Values estimated by a neural network for real and hypothetical materials (not simulated directly).

Crystal	Space group	Theory	Result
rhombohedral CaYGa$_4$CuPt	R$\bar{3}$m, rhombohedral	ML-DFT (r2SCAN)	R at the reflectance dip 46.8 %
Ca3Ge4Pt4	Immm	ML-DFT (r2SCAN)	visible light transmittance of a 10 nm film 38.1 %